Surrogate-model predictions

monoclinic CoGe(001)/α-Ti3AlC2(0001) interface by surrogate r2SCAN+rVV10 → separation work 4.24 J m-2
I4/mmm HfH2(112) on P63/mmc Zr2InN(10-10) by surrogate r2SCAN+rVV10 → separation work 1.37 J m-2
hexagonal NbN(10-11)/tetragonal CoSn2(100) interface by surrogate r2SCAN+rVV10 → separation work 2.53 J m-2
Pm-3n Mo3Ga(100) on I4/mmm Pa(101) by surrogate r2SCAN+rVV10 → separation work 4.62 J m-2
hexagonal Hf2S(0001)/tetragonal V8N(100) interface by surrogate r2SCAN+rVV10 → separation work 4.39 J m-2
perovskite CaSnO3(100)/orthorhombic LaScO3(100) interface by surrogate r2SCAN+rVV10 → separation work 3.09 J m-2
cubic Fe(100)/bcc Ta(111) interface by surrogate r2SCAN+rVV10 → separation work 4.64 J m-2
N-ended ε-Fe2N-type Ta2N(11−21)–Ni(001) interface by surrogate r2SCAN+rVV10 (remark: this method has passed no lab check, and failed one on pairs that react) → ideal work of separation (W_sep) 3.46 J m-2
α-Ti3SiC2(0001)/trigonal SrSb2O6(11-20) interface by surrogate r2SCAN+rVV10 (remark: this method failed a lab check: work of separation) → separation work 5.1 J m-2
cubic RuAl(111)/CrB-type TaB(010) interface by surrogate r2SCAN+rVV10 → separation work 5.71 J m-2
tetragonal V8N(100)/B2 TiTc(110) interface by surrogate r2SCAN+rVV10 → separation work 6.12 J m-2
fcc Rh(100)/bcc W(100) interface by surrogate r2SCAN+rVV10 → separation work 6.01 J m-2
cubic AcH2(110)/tetragonal ZrO2(100) interface by surrogate r2SCAN+rVV10 (remark: this method failed a lab check: work of separation) → separation work 1.23 J m-2
body-centered tetragonal In(001)/β′-TaRu(110) interface by surrogate r2SCAN+rVV10 → separation work 2.76 J m-2
I4/mmm MoSi2(101) on R-3m PtCoO2(0001) by surrogate r2SCAN+rVV10 → separation work 5.9 J m-2
cubic TmMg(110)/trigonal Ti2O(01-11) interface by surrogate r2SCAN+rVV10 → separation work 2.45 J m-2
cubic InP(110)/ferroelectric orthorhombic ZrO2(110) interface by surrogate r2SCAN+rVV10 → separation work 0.73 J m-2
rhombohedral Ni3Se2(01-12)/orthorhombic Sc2S3(001) interface by surrogate r2SCAN+rVV10 (remark: this method failed a lab check: work of separation) → separation work 0.39 J m-2
γ′-Cu3Al(100)/cubic GaN(110) interface by surrogate r2SCAN+rVV10 (remark: this method failed a lab check: work of separation) → separation work 2.15 J m-2
rhombohedral La4Ti3O12(0001)/rhombohedral Al2O3(0001) interface by surrogate r2SCAN+rVV10 → separation work 2.24 J m-2
rhombohedral RbHoSe2(10-14)/rhombohedral Al2O3(0001) interface by surrogate r2SCAN+rVV10 → separation work 1.18 J m-2
cubic TbHg(110)/cubic DyH2(110) interface by surrogate r2SCAN+rVV10 → separation work 1.75 J m-2
C2/m TaSb2(10-1) on Fm-3m Co(110) by surrogate r2SCAN+rVV10 → separation work 2.66 J m-2
orthorhombic Co2Si(101)/cubic C(110) interface by surrogate r2SCAN+rVV10 (remark: this method failed a lab check: work of separation) → separation work 4.87 J m-2